formula  functional  remark  p-type SBH [eV]
PtTe on 4H-SiC(0001)  ML-r2SCAN with HSE06 band edges  this method failed a lab check  1.99